Surrogate-model predictions

| Formula | Theory | Work of separation [J/m²] |
|---|---|---|
| cubic RuS2(100)/orthorhombic GeS(100) interface | ML-predicted r²SCAN+rVV10 | 0.53 |